Machine-learning estimates, not calculations

ML-estimated HSE06 predicts that the Lu_C-V_Si complex in 4H-SiC (P63mc) (remark: shallow levels aren't counted) has a ε(0/-1) − E_V of 1.91 eV.

estimated HSE06 gives the first-neighbour pair formed by In substituting for Hf and Fe at a site normally held by Hf in monoclinic HfO2 (remark: shallow levels aren't counted) a transition level above valence band (0/-1) of 0.98 eV.

surrogate HSE06 gives a complex of Hf substituting for Si and the Li_Si substitutional defect at nearest-neighbour separation in α-quartz SiO2 (remark: shallow levels aren't counted) a transition level above valence band (-1/-2) of 4.46 eV.